{"compound": "rhombohedral Cs2LiLa4AuSe8", "space_group": "R3m, rhombohedral", "system": "(11-20) surface, from the bulk band edges", "method": "ML-HSE06", "E_vac − E_VBM [eV]": 4.96}
{"compound": "orthorhombic Cu2GeTeS2", "space_group": "Imm2, orthorhombic", "system": "(010) surface, from the bulk band edges", "method": "ML-r²SCAN", "E_vac − E_VBM [eV]": 4.71}
{"compound": "orthorhombic Dy4TeSe5", "space_group": "Fdd2, orthorhombic", "system": "(100) surface, from the bulk band edges", "method": "ML-HSE06", "remark": "4f levels left out", "E_vac − E_VBM [eV]": 5.50}
{"compound": "Mg9Si5", "space_group": "R-3", "system": "(11-20) surface, from the bulk band edges", "method": "ML-HSE06", "E_vac − E_VBM [eV]": 3.50}
{"compound": "monoclinic Sm2HgO4", "space_group": "C2/m, monoclinic", "system": "(101) surface, from the bulk band edges", "method": "ML-r²SCAN", "remark": "4f levels left out", "E_vac − E_VBM [eV]": 5.87}
{"compound": "CuMnF4", "space_group": "P21/c", "system": "(10-1) surface, from the bulk band edges", "method": "ML-HSE06", "E_vac − E_VBM [eV]": 7.59}
{"compound": "monoclinic Cs3InAs2", "space_group": "P2_1/c, monoclinic", "system": "(010) surface, from the bulk band edges", "method": "ML-r2SCAN+rVV10", "E_vac − E_VBM [eV]": 2.19}
{"compound": "LiGaCl4", "space_group": "P21/c", "system": "(010) surface, from the bulk band edges", "method": "ML-HSE06", "E_vac − E_VBM [eV]": 9.00}
{"compound": "BaCa2S3", "space_group": "P-3m1", "system": "(10-11) surface, from the bulk band edges", "method": "ML-r2SCAN+rVV10", "E_vac − E_VBM [eV]": 4.55}
{"compound": "triclinic Y2MgZrAl3As3O18", "space_group": "P-1, triclinic", "system": "(110) surface, from the bulk band edges", "method": "ML-r²SCAN", "E_vac − E_VBM [eV]": 7.51}
{"compound": "La2NbO6", "space_group": "P42nm", "system": "(110) surface, from the bulk band edges", "method": "ML-r2SCAN+U", "E_vac − E_VBM [eV]": 6.00}
{"compound": "Na2PtO2", "space_group": "Immm", "system": "(011) surface, from the bulk band edges", "method": "ML-r²SCAN", "E_vac − E_VBM [eV]": 2.44}
{"compound": "orthorhombic Ba2SrF6", "space_group": "Immm, orthorhombic", "system": "(100) surface, from the bulk band edges", "method": "ML-r²SCAN", "E_vac − E_VBM [eV]": 7.49}
{"compound": "tetragonal GdAu3O6", "space_group": "I4_1/a, tetragonal", "system": "(102) surface, from the bulk band edges", "method": "ML-HSE06", "E_vac − E_VBM [eV]": 7.39}
{"compound": "IP7", "space_group": "Pbcm", "system": "(001) surface, from the bulk band edges", "method": "ML-HSE06", "E_vac − E_VBM [eV]": 5.83}
{"compound": "Nd4MoWO12", "space_group": "P21/m", "system": "(001) surface, from the bulk band edges", "method": "ML-r²SCAN", "remark": "4f levels left out", "E_vac − E_VBM [eV]": 6.46}